Estimates from a network trained on simulations for possibly hypothetical materials (not calculations):

ordered KNaTe0.5S0.5 (Cmmm), Te monovacancy
functional: ML-r²SCAN+rVV10 with HSE06 band edges
remark: further charges may be stable
(0/-1) CTL above the VBM: 3.2 eV

BiAsS3 (P2_1/m)
functional: ML-HSE06 + spin-orbit coupling
mh*: 0.8 m_e

KNO2 (Cm)
functional: ML-r²SCAN
formation energy per atom: -1.0 eV per atom

ZnSnO3 (R-3), Na interstitial, in the growth that favours it most
functional: ML-r²SCAN with HSE06 band edges
remark: further charges may be stable
defect formation energy at mid-gap: 0.1 eV

MgBeF4 (I4_1/a)
functional: ML-r²SCAN
ε_elec from r2SCAN: 2.0

YN (Fm-3m), neutral N monovacancy, N-rich
functional: ML-r²SCAN
defect formation energy: 3.1 eV

C15H12ClN5O (P2_1)
functional: ML-r²SCAN and r²SCAN+rVV10
ε(0): 3.9

Sr2CoTiO6 (Fm-3m)
functional: ML-r²SCAN+U
predicted E_gap: 0.9 eV

BeCd2Te2Se (Cmc2_1), In on the Cd site, in the growth that favours it most
functional: ML-r²SCAN+rVV10 with HSE06 band edges
remark: further charges may be stable
defect formation energy at mid-gap: 0.3 eV

Pnma SnS(100) on Pnma YScO3(001)
functional: ML-r²SCAN+rVV10 with HSE06 band edges
barrier height for holes going from SnS to YScO3: 2.3 eV

SbU2O2 (I4/mmm), (001) face
functional: ML-r²SCAN+rVV10
work function: 4.8 eV

amorphous Si–Mg–Ta–O–N (22.9 at.% Si, 9.9 at.% Mg, 5.3 at.% Ta, 47.6 at.% O and 14.2 at.% N)
functional: ML-r²SCAN
remark: a learned potential made the glass
ΔE_form: -2.4 eV per atom

FrRb7BiAs8Pb7 (P2_1/c), (011) face
functional: ML-r²SCAN
adsorption energy E_ads of N at the r2SCAN level: 1.1 eV

V3Ni4As4 (Pm)
functional: ML-r²SCAN
incompressibility: 141 GPa

Ta3Si2GeP3O17 (P-1)
functional: ML-HSE06
high-frequency dielectric constant ε∞: 3.3

Ca3AsCl3 (Pm-3m)
functional: ML-r²SCAN+rVV10
remark: without LO-TO splitting
highest Γ-point phonon frequency: 242 cm-1

Na2LiMoO4 (I4/mmm)
functional: ML-r²SCAN+U
predicted E_gap: 1.3 eV

GaSb0.625As0.375/In0.75Ga0.25As0.5P0.5 heterojunction on In0.75Al0.25As(001)
functional: ML-HSE06 + spin-orbit coupling
remark: this method failed a lab check
barrier height for holes going from GaAs0.375Sb0.625 to In0.75Ga0.25As0.5P0.5: 0.6 eV

amorphous La57Hf25Ge18 oxide
functional: ML-r²SCAN with HSE06's shift
remark: a learned potential made the glass; this method failed a lab check
predicted Tauc gap: 5.3 eV

Rb3MnCl6 (P2_1/c), (11-2) face
functional: ML-r²SCAN+U
specific surface energy: 0.2 J m-2

Pnma GeS(100) on Cc Cu2GeSe3(010), fit 2
functional: ML-r²SCAN+rVV10 with HSE06 band edges
barrier height for holes going from GeS to Cu2GeSe3: -0.3 eV

Al0.9375In0.0625As/Al0.125In0.875P heterojunction on GaAs(001)
functional: ML-HSE06 + spin-orbit coupling
remark: this method failed a lab check
barrier height for electrons going from In0.0625Al0.9375As to In0.875Al0.125P: -0.2 eV

Rh3CuAl2 (P-3m1)
functional: ML-r²SCAN
free-carrier plasma frequency: 5.2 eV

K3Y2V3Bi4O18 (Cc), Cl on the O site
functional: ML-r²SCAN+rVV10 with HSE06 band edges
remark: further charges may be stable
(+1/0) CTL above the VBM: 2.9 eV